Surrogate-model predictions

Ag interstitial migration in Si2N2O (Cmc21) (orthorhombic, q = -1) was studied in ML-predicted r²SCAN, where its migration barrier equals 0.58 eV.

Within estimated HSE, a substitutional Nb impurity at the Y site complexed with the Na interstitial in bixbyite Y2O3 is found to have a complex binding energy for Nb_Y^{0} + Na_i^{0} -> (Nb_Y–Na_i)^{0} (positive = bound) of 0.39 eV.

Within ML-predicted HSE, a substitutional Te impurity at the N site complexed with the Cu interstitial in GaN is found to have a complex binding energy for Te_N^{+1} + Cu_i^{+2} -> (Te_N–Cu_i)^{+3} (positive = bound) of -0.72 eV.

Within surrogate HSE, a substitutional Au impurity at the Si site complexed with a substitutional Te impurity at the Si site in 4H-SiC (P63mc) (remark: shallow levels aren't counted) is found to have an E(+1/0) - E_VBM of 1.15 eV.

W migration by the interstitial mechanism in Al2O3 (R-3c) (corundum, charge +6) was studied in ML-estimated r²SCAN, where its migration barrier equals 5.02 eV.

A substitutional Se impurity at the N site complexed with the Fe interstitial in AlN was studied in ML-estimated HSE (remark: shallow levels aren't counted), where its E(+2/+1) - E_VBM equals 2.69 eV.

C on Si's site next to Ga on Si's site in ZrSiO4 (I41/amd) was studied in ML-predicted HSE, where its complex binding energy for C_Si^{+1} + Ga_Si^{0} -> (C_Si–Ga_Si)^{+1} (positive = bound) equals 0.48 eV.

S interstitial migration in Y3Al5O12 (Ia-3d) (garnet, q = -2) was studied in estimated r²SCAN, where its migration barrier equals 1.15 eV.